1. monolayer SnSe2 on TiC(100): ML-r²SCAN+rVV10 unrelaxed work of separation 0.62 J/m²
2. ZrC(100)/monolayer HfS2: ML-r²SCAN+rVV10 unrelaxed work of separation 0.76 J/m²
3. VS2/monolayer ZrSe3: ML-r²SCAN+rVV10 unrelaxed work of separation 0.31 J/m²
4. NiSi2(111)/monolayer MoTe2: ML-r²SCAN+rVV10 unrelaxed work of separation 0.44 J/m²